A fitted model's guesses (not first-principles results)

ScAlSiO<sub>5</sub> in #55
functional: ML-r²SCAN
predicted band gap: 4.6 eV